According to ML-RPBE, the (01-11) face of Ga2Co2Cu2CN (P3m1) has a RPBE ΔE_ads(*H) of -0.36 eV.
At the ML-BEEF-vdW, on RPBE's structures level, the (1 1 0) face of intermetallic Al2GaCu (Fm-3m) shows an energy of adsorption E_ad of oxygen at the BEEF-vdW level of -1.50 eV.
At the ML-RPBE level, the (0 6 1) face of Ti2AlZnGa4Pt2 (Cmmm) shows a RPBE ΔE_ads(*O) of -1.38 eV.
At the ML model of the study of adsorption in HSE06+D4 (starting from r2SCAN's structures) level, the (10-14) face of ScTaN2 (scandium tantalum nitride) (R-3m) shows a N adsorption energy (HSE06+D4) of 0.04 eV.
According to ML-r²SCAN, the (10-10) face of PdGe (palladium germanide) (P6_3/mmc) has an adsorption energy E_ads of S at the r2SCAN level of -0.40 eV.
According to ML-RPBE, the (1 1 0) face of intermetallic IrAu (Pm-3m) has a RPBE ΔE_ads(*C) of 2.09 eV.
According to ML-RPBE, the (1 3 1) face of Hf3GeC (Cmcm) has a RPBE ΔE_ads(*H) of -1.21 eV.
At the ML model of the study of adsorption in HSE06 (starting from r2SCAN's structures) level, the (112) surface of SrPt3Si (P4mm) shows a HSE06 ΔE_ads(N) of 0.35 eV.